orthorhombic In4Rh2Y5 (Pbam) / ML-DFT-r2SCAN / shear modulus G 38.8 GPa
orthorhombic Sn2YLa3Ge4 (Cmmm) / ML-r2SCAN+rVV10 / shear modulus G 32.2 GPa